crystal	theory	remark	density ρ [g/cc]
amorphous As28Ge9Te39S24	ML-r2SCAN+rVV10	a learned potential made the glass	4.59
amorphous Si84Ni16 oxide	ML-r2SCAN+rVV10	a learned potential made the glass	2.46